Surrogate-model predictions

Calculations on a single Cl atom replacing As with Al at a site normally held by Ga as its nearest neighbour in cubic GaAs with ML-estimated HSE06 yield a binding energy (positive if they attract) (Fermi level at the conduction band's bottom) of 0.36 eV.

Calculations on one S atom in place of a host O atom and the O monovacancy side by side in monoclinic ZrO2 with surrogate HSE06 yield an energy lowering upon pairing, S_O(+2) + v_O(+2) → S_O–v_O(+4) of 0.34 eV.